Machine-learning estimates, not calculations

The complex formed by fluorine at an interstitial site and a zirconium-site vacancy (F_i–V_Zr) in monoclinic ZrO2 was studied in ML-estimated HSE, where its Eb (> 0 is attractive) for V_Zr^{2-} + F_i^{-} ⇌ (V_Zr-F_i)^{3-} equals 1.5 eV. F on O's site next to Si on Zn's site in wurtzite ZnO [P63mc] was studied in ML-HSE, where its Eb (> 0 is attractive) for F_O^{+} + Si_Zn^{2+} ⇌ (F_O-Si_Zn)^{3+} equals -1.35 eV. Within ML-estimated HSE, the complex formed by silicon incorporated on the aluminum sublattice and selenium incorporated on the nitrogen sublattice (Si_Al–Se_N) in wurtzite AlN [P63mc] is found to have an Eb (> 0 is attractive) for Se_N^{0} + Si_Al^{+} + e⁻ ⇌ (Se_N-Si_Al)^{0} of 1.76 eV. The complex formed by a silicon-site vacancy and tin incorporated on the silicon sublattice (V_Si–Sn_Si) in low quartz (SiO2) was studied in estimated HSE, where its Eb (> 0 is attractive) for Sn_Si^{0} + V_Si^{2-} ⇌ (Sn_Si-V_Si)^{2-} equals 1.91 eV.